Estimates, from a fitted model

For each compound: ML-estimated refractive index n; ML-estimated room-temperature thermal conductivity [W/m·K]; ML-estimated Debye θ [K]; ML-estimated band gap energy [eV]; ML-estimated atomic volume Ω [Å³]
Br3CdH4N: 1.80, 0.9, 169, 4.1, 17.9
Sr2TiSi2S8: 2.31, 1.0, 296, 2.2, 23
InSbF6: 1.60, 1.2, 195, 4.6, 15.6
KB(CAs)4: 2.23, 3.8, 187, 2.8, 23
Li2IrF6: 1.61, 2.6, 335, 2.1, 10.9
Ba4P2Te: 3.05, 0.71, 178, 1.2, 37
Ba0.872Ca0.924Mn0.059Sr0.147C2O6: 1.65, 1.9, 381, 5.0, 13.1
RbBrCl2 [R-3m]: 1.69, 0.56, 132, 2.9, 32
TaBiS4: 3.61, 1.4, 198, 1.0, 23
Be0.7Zn0.3Se: 2.41, 12, 375, 3.9, 18.6
Be2HfO4: 1.90, 7.9, 630, 6.2, 9.3
Cs4Bi2MnH12: 2.15, 1.1, 148, 1.7, 21
K8ZnTe3Cl22: 1.79, 0.51, 178, 2.7, 29
GdCd4Sc3O10: 2.07, 2.2, 404, 3.8, 13.1
K4Tm2IrO7: 1.97, 1.9, 308, 1.1, 15.5
KH4HgO2F3: 1.50, 0.8, 215, 4.4, 11.9
P2PtO6: 1.76, 9, 301, 3.1, 13.4
Rb3Na3In2F12: 1.39, 1.6, 294, 7.3, 16.2
O7Ta2Zr: 2.24, 3.3, 466, 3.8, 12.2
Be(HSe)2: 2.01, 5.1, 217, 4.0, 18.0
CuGe2O5: 1.91, 7.1, 473, 3.3, 11.1
BiS0.95Se0.05I: 3.42, 0.69, 136, 1.5, 30
RbIBr2: 1.82, 0.50, 108, 2.3, 38
K2Mg2MnCr3O13: 1.94, 2.3, 370, 1.6, 14.5
Bi1.3Dy0.7Te2S [R-3m, no. 166]: 4.60, 0.70, 177, 0.39, 31
Li3FeC6N6: 1.62, 2.6, 332, 4.2, 14.6
Li2BeCl4: 1.60, 1.6, 290, 8.2, 19.7
LiBaPO4: 1.65, 2.1, 396, 7.4, 13.5
Ga2GeO4(OH)2: 1.75, 5.2, 494, 5.0, 10.2
Tb2W4O11: 2.40, 4.3, 404, 0.9, 12.3
CsGeO5Ta [P21/c, no. 14]: 1.87, 1.7, 339, 4.2, 16.2
(NH4)2PtBr6: 1.98, 1.2, 171, 2.1, 16.5